About these data: all values are estimated by a machine-learned model of the named method and are neither calculated nor measured. Some random noise has been added.

Applied to a vacancy of Cd next to Sn on Cd's site in zinc-blende CdTe (F-43m), ML-estimated HSE gives the pairing energy for neutral defects (isolated defects minus complex) as 1.8 eV.
ML-estimated r²SCAN+rVV10 puts the impurity-modified work of separation for Ag(111)/Ca-terminated CaTiO$_{3}$(010) (orthorhombic perovskite structure) with 2.6e14 atoms/cm² of C between film and substrate (remark: this method failed a lab check: a work of adhesion's change between two substrates) at about 1.1 J m⁻².
What does ML-estimated HSE give for the association energy (positive if bound) for neutral defects of the Al-O pair (Al(i)–O(i)) in α-SnO? 0.6 eV.
Result for interstitial Na located at the Si(110)/HfRu boundary (remark: an idealized interface), ML-estimated r²SCAN level, segregation energy (final minus initial energy as the dopant leaves the semiconductor interior for the best interface site): -1.57 eV.
Here the binding energy (positive if they attract) (between neutral defects) for the (Pdᵢ + C_As) complex in zinc-blende GaAs (No. 216) is given by ML-estimated HSE as 0.9 eV.
The ML-estimated r²SCAN data give the separation energy per unit area (after relaxation, impurity kept on the side that minimizes the energy) for Ru(0001) on TaN(001) (rock salt structure) with 2.1 atoms/nm² of Cr where the two meet (remark: not checked against measurements) as 3.7 J m⁻².
For Co on the Si site adjacent to N on the Ge site in zinc-blende Si₀.₅Ge₀.₅ (an ordered alloy), the binding energy (positive if they attract) (between neutral defects) expected from ML-estimated HSE is 2.0 eV.
For an interstitial Co atom at the Si(111) face beneath a layer of Ti$_{2}$In$_{5}$ (remark: an idealized interface), the bulk-to-interface segregation energy expected from ML-estimated r²SCAN is -2.0 eV.
ML-estimated HSE pairing energy (isolated defects minus complex) for neutral defects for a W atom occupying a Ge lattice site next to a Na interstitial in rutile GeO₂: about 2.3 eV.
In ML-estimated r²SCAN, the energy of segregation (dopant at the optimal interface site minus dopant in the semiconductor) associated with B at a site normally held by Si in the interfacial region of V$_{3}$Ge/SiGe(100) (remark: an idealized interface) is about -0.9 eV.
ML-estimated HSE predicts the E_bind for neutral pair from neutral constituents (positive means attraction) for Pd in an interstitial position complexed with Ru in an interstitial position (Pd_i–Ru_i) in quartz-type germanium oxide to be about 1.78 eV.
Within ML-estimated r²SCAN, the interfacial segregation energy (energy at the preferred interface site, taking the semiconductor interior as zero) for a single P atom replacing Si at the junction of HfRh and Si(111) (remark: an idealized interface) comes to about -1.0 eV.
The E_bind for neutral pair from neutral constituents (positive = bound) obtained with ML-estimated HSE for magnesium incorporated on the germanium sublattice paired with zirconium incorporated on the germanium sublattice in zincblende SiGe (ordered alloy) is 1.3 eV.
In the case of one N atom in an interstitial position at the interface of ZrNi$_{2}$Si$_{2}$ (relaxed from COD 1530965) on Si(100) (remark: an idealized interface), the segregation energy (final minus initial energy as the dopant leaves the semiconductor interior for the best interface site) from ML-estimated r²SCAN is -2.2 eV.
ML-estimated r²SCAN puts the dopant segregation energy (best interface site relative to the semiconductor interior, negative if the interface is preferred) for a single W interstitial at the buried interface of Ir-covered Si(110) (remark: an idealized interface) at about -2.7 eV.
The value we adopt for the ML-estimated HSE binding energy of the complex (neutral pair from neutral constituents, positive if bound) of Na on Ge's site next to interstitial Au in zinc-blende SiGe (F-43m, an ordered alloy) is 3.7 eV.
This section concerns an interface between W and SiGe(100) containing In at a site normally held by Si (remark: an idealized interface), whose segregation energy (energy change on moving the dopant from inside the semiconductor to its most stable interface site) in ML-estimated r²SCAN is -0.5 eV.
What does ML-estimated HSE give for the Eb (neutral pair from neutral constituents, energy released on pairing) of a manganese–tungsten defect pair (Mn_{Si}–W_{i}) in Si? 2.4 eV.
